{"compound": "Al2 Ba3 Bi4", "space_group": "C2/c", "method": "ML-r²SCAN+rVV10", "elastic shear modulus [GPa]": 17}
{"compound": "Ge3 Se3 Sn2", "space_group": "R-3", "method": "ML-r²SCAN+rVV10", "static dielectric constant κ": 26}
{"compound": "amorphous Cu-Ti-B (33 at.% Ti and 14 at.% B, balance Cu)", "method": "ML-DFT (r2SCAN)", "remark": "a learned potential made the glass", "mass density [g/cm^3]": 6.7}
{"compound": "Au1 In1 Pt1 Sc1", "space_group": "F-43m", "method": "ML-DFT (r2SCAN)", "elastic shear modulus [GPa]": 28}
{"compound": "ordered TiGe0.5Si1.5", "space_group": "C2", "method": "ML-DFT (r2SCAN)", "B_0 [GPa]": 142}
{"compound": "Ag1 Ga1 S5 Zn3", "space_group": "P1", "method": "ML-r²SCAN+rVV10", "ΔH_f [eV per atom]": -0.8}
{"compound": "N2 Ti3 Zn1(001) slab", "space_group": "Amm2", "method": "ML-DFT (r2SCAN)", "surface energy [J m-2]": 1.8}
{"compound": "Al7 Co14 Ni2 Sc4 Sn1", "space_group": "P42/mnm", "method": "ML-DFT (r2SCAN)", "plasma frequency ω_p [eV]": 2.4}